ML estimates for known or invented materials

single-layer GaS supported on Nb (110) by ML-r²SCAN+rVV10 with HSE06 band edges (remark: this method failed a lab check) -> n-type barrier height 1.51 eV
two-layer ZnAu2Se4 by ML-r²SCAN+rVV10 (remark: this method failed a lab check) -> separation work 0.340 J m-2
copper containing dissolved cadmium at 500 kelvin by ML-r2SCAN -> Gibbs energy of GB segregation -0.51 eV
KBaCeBiO6 [P-1, #2] by ML-r2SCAN -> bulk modulus K 116 GPa